# Estimates from a network trained on simulations for real and hypothetical materials

With ML-r²SCAN, we obtain for Al3NbFe2 in P4/mmm, tetragonal a reflectance (633 nm) of 55 %.
With ML-r²SCAN, we obtain for DyTa4V4BTe10 in P-4, tetragonal a reflectance (633 nm) of 42 %.
Calculations on BaNi4Al8 in I4/mmm with ML-r²SCAN yield a reflectance (633 nm) of 50 %.
With ML-r²SCAN, we obtain for Nb3MoZn2 in Cmmm a reflectance (633 nm) of 59 %.
Calculations on YPt5P in P6/m, hexagonal with ML-r²SCAN yield a reflectance (633 nm) of 56 %.
Calculations on Sc9Mn3ZnN4 in P21/m, monoclinic with ML-r²SCAN yield a reflectance (633 nm) of 43 %.
Calculations on Mg3Ge6Pd3Rh2 in Pm, monoclinic with ML-r²SCAN yield a reflectance (633 nm) of 54 %.
Calculations on MgPb2 in P63/mmc, hexagonal with ML-r²SCAN yield a reflectance (633 nm) of 76 %.
Calculations on Zr2Ti4In3 in C2/m, monoclinic with ML-r²SCAN yield a reflectance (633 nm) of 55 %.
With ML-r²SCAN, we obtain for Sc3CoCu in Fmmm, orthorhombic a reflectance (633 nm) of 53 %.
With ML-r²SCAN, we obtain for SrAl4Pt5 in P4/mmm, tetragonal a reflectance (633 nm) of 66 %.
Calculations on ordered Sr0.25Ca0.75Al in P4/mmm, tetragonal with ML-r²SCAN yield a reflectance (633 nm) of 60 %.
Calculations on SiRh4Pt4 in I4/mmm, tetragonal with ML-r²SCAN yield a reflectance (633 nm) of 71 %.
With ML-r²SCAN, we obtain for Ti50Pd3Pt4Rh7 in R3, rhombohedral a reflectance (633 nm) of 62 %.
With ML-r²SCAN, we obtain for Co4Rh2Ga in R-3m, rhombohedral a reflectance (633 nm) of 64 %.
With ML-r²SCAN, we obtain for Sr2FeInAs2 in P-6m2, hexagonal a reflectance (633 nm) of 36 %.
With ML-r²SCAN, we obtain for Y2Pd4GaSi3 in P-4m2, tetragonal a reflectance (633 nm) of 57 %.
With ML-r²SCAN, we obtain for ordered TiAl0.5In0.5 in I4/mmm, tetragonal a reflectance (633 nm) of 50 %.
Calculations on BaLaNi2 in Amm2, orthorhombic with ML-r²SCAN yield a reflectance (633 nm) of 52 %.
Calculations on Zr2RuPt3Si4 in P-4m2, tetragonal with ML-r²SCAN yield a reflectance (633 nm) of 51 %.
Calculations on Zr2InN in P63/mmc, hexagonal with ML-r²SCAN yield a reflectance (633 nm) of 53 %.
With ML-r²SCAN, we obtain for CaLaZrAl in F-43m a reflectance (633 nm) of 58 %.
Calculations on Y16TeAs3Se12 in P4/mmm with ML-r²SCAN yield a reflectance (633 nm) of 43 %.
Calculations on LaZrFeRu in F-43m, cubic with ML-r²SCAN yield a reflectance (633 nm) of 56 %.
With ML-r²SCAN, we obtain for Ba2Ga2Ge2P in P3m1, trigonal a reflectance (633 nm) of 41 %.
Calculations on Sc5Zn2Bi in I4/mcm, tetragonal with ML-r²SCAN yield a reflectance (633 nm) of 49 %.
With ML-r²SCAN+rVV10, we obtain for La4GeBi2Se in P2/m, monoclinic a reflectance (633 nm) of 34 %.
Calculations on LaRhZn3 in P4/nmm, tetragonal with ML-r²SCAN yield a reflectance (633 nm) of 56 %.
With ML-r²SCAN, we obtain for Y4Ti12Zn2In9Au10 in P3m1, trigonal a reflectance (633 nm) of 54 %.
Calculations on BeCu3Te3 in P63/m, hexagonal with ML-r²SCAN+rVV10 yield a reflectance (633 nm) of 17 %.
With ML-r²SCAN+rVV10, we obtain for La4SiSbO2 in P2/m, monoclinic a reflectance (633 nm) of 32 %.
Calculations on Mg2Sc3MnNiPd7 in C2/m with ML-r²SCAN yield a reflectance (633 nm) of 55 %.